Estimated by a model fitted to DFT

ML-estimated r2SCAN+rVV10 gives F-43m AgI(111)A on P-3m1 SrMg2N2(0001) a work of separation W_sep of 0.63 J/m². ML-estimated r2SCAN+rVV10 predicts that P-31c Ti3O(0001) on Cmcm YGe(010) has a work of separation W_sep of 3.22 J/m². ML-estimated r2SCAN+rVV10 gives CaAg(010) on top of NiAl(110) a work of separation W_sep of 1.89 J/m². ML-estimated r2SCAN+rVV10 gives BaAg2(011) on top of Ti2GaC(10-10) a work of separation W_sep of 1.17 J/m². ML-estimated r2SCAN+rVV10 predicts that Pt2Si(101) on top of Te2SO7(110) (remark: this method failed a lab check: work of separation) has a work of separation W_sep of 0.69 J/m². ML-estimated r2SCAN+rVV10 gives body-centered cubic W(110) on top of LiH(100) (remark: this method failed a lab check: work of separation) a work of separation W_sep of 1.3 J/m². ML-estimated r2SCAN+rVV10 predicts that CuZn(110) in contact with MgAl2O4(001) (remark: this method failed a lab check: a work of adhesion's change between two substrates) has a work of separation W_sep of 0.59 J/m². ML-estimated r2SCAN+rVV10 gives Pm-3m ScAl3(110) on Pm-3m CsCl(110) (remark: this method failed a lab check: work of separation) a work of separation W_sep of 0.89 J/m².